Learned estimates of DFT results.

Calculations on Zn3BeTe4 in I-42m with ML-r2SCAN yield a shear elastic modulus of 29.0 GPa.

Calculations on Be3Zn2Au in #12 with ML-r2SCAN yield a bare plasma frequency ωpl of 6.41 eV.

With ML-r2SCAN+U, we obtain for Co2CrV3(AsO4)6 in #5 a hole mass of 20.5 m0.

With ML-r2SCAN+rVV10 with HSE06 band edges, we obtain for cubic Na (110)/cubic MgO (100) (remark: this method failed a lab check) an n-type Schottky barrier of 2.43 eV.

With ML-r2SCAN, we obtain for a Hf3Ti2Ga3(11-4) slab in #12 a workfunction of 4.15 eV.

With an ML model of the study of adsorption in HSE06 (starting from r2SCAN's structures), we obtain for the (100) surface of MgPo in F-43m a hybrid-DFT (HSE06) adsorption energy for *S of 0.25 eV.

Calculations on ordered GaSb0.875As0.125 in #216 with ML-r2SCAN+rVV10 yield a bare plasma frequency ωpl of 1.21 eV.

With ML-r2SCAN, we obtain for Zn2SiS4 in #62 a mean κ_lat at room temperature with no phonon–isotope scattering (r2SCAN phonon BTE) of 8.1 W/m·K.

Calculations on K2RbNa2AgP2 in #18 with ML-r2SCAN+rVV10 yield a hole mass of 2.35 m0.

With ML-r2SCAN, we obtain for MoAuSn in #191 a predicted band-gap energy of 0.00 eV.

Calculations on Ni5B3 in #63 with ML-r2SCAN yield a shear elastic modulus of 94 GPa.

Calculations on NaTl2YBr6 in P21/c with ML-r2SCAN+rVV10 yield a hole mass of 2.17 m0.

Calculations on a-Zr0.38Ti0.32Al0.3O1.85 with ML-r2SCAN (remark: a learned potential made the glass) yield a zero-frequency dielectric constant of 20.1.

Calculations on a-As0.33S0.67 with an ML model of a learned potential yield a density of 2.79 g cm⁻³.

With an ML model of a dielectric-dependent hybrid + spin-orbit coupling, we obtain for SrSnO3/CaSnO3 on a (001) CaSn0.25Ti0.75O3 substrate (remark: this method failed a lab check) a VBM of SrSnO3 relative to CaSnO3 of 0.06 eV.

Calculations on Rb3Mo2O8 in #12 (for T = 300 K) with ML-r2SCAN+U yield a lattice thermal conductivity κ_pure of isotopically pure material of 0.67 W/m·K.

With ML-r2SCAN, we obtain for Cu2ZrTeSe2 in #12 a hole mass of 0.44 m0.

With ML-r2SCAN+rVV10, we obtain for Ag6Te4Au3Se2Cl3 in #88 a predicted band-gap energy of 0.82 eV.

Calculations on Ir(111) on HfGeO4(112) (scheelite structure) with ML-r2SCAN+rVV10 with HSE06 band edges yield an n-type Schottky barrier of 3.15 eV.

With ML-r2SCANh, we obtain for SnNb2O7 in #65 (remark: without LO-TO splitting) an ω_max(Γ) of 909 cm⁻¹.

Calculations on Al3Te5 in #14 with ML-r2SCAN yield an average electron effective mass of 1.04 m0.

Calculations on Sr2HfSe4 in #55 with ML-DD-RSH-CAM with spin-orbit coupling yield a predicted band-gap energy of 2.15 eV.

Calculations on SrAl2O4 in #166 with ML-r2SCAN yield a shear elastic modulus of 33.0 GPa.

With ML-r2SCAN+rVV10, we obtain for amorphous In30Sn17Te41Se12 (remark: a learned potential made the glass) a Young's modulus of 28.4 GPa.